# Predictions of a model fitted to DFT for possibly hypothetical materials

Task: estimate the ML-r2SCAN + spin-orbit coupling result for ZnSnP4O12 (space group P-1).
Answer: SOC-induced spin-splitting parameter α (conduction band) 0.0000 eV Å

Task: estimate the ML-DFT-r2SCAN result for SrAl4GeO8 (space group P-1).
Answer: P-wave velocity VP 6.11 km s⁻¹

Q: What does ML-DFT-r2SCAN give for NaLaSiTe4 (space group P4/nmm)?
A: The minimum lattice thermal conductivity κ_min is 0.313 W/(m K).

Task: estimate the ML-r2SCAN+rVV10 result for an InGa3N4(010) [wurtzite (11-20)]/Ca3WO6(001) stack.
Answer: interface dipole 1.91 eV